Surrogate-model predictions

We ran ML-HSE06 on a nearest-neighbor pair of Zr at a Ti site and a Mg atom occupying a Ti site in anatase (TiO2) and found that its binding energy (positive if they attract) (Mg_Ti(0) + Zr_Ti(0) → Mg_Ti–Zr_Ti(0)) is 0.06 eV.

When Te on N's site next to Zn on Al's site in wurtzite AlN (space group P63mc) is calculated with surrogate HSE06, the binding energy of the neutral pair is 5.57 eV.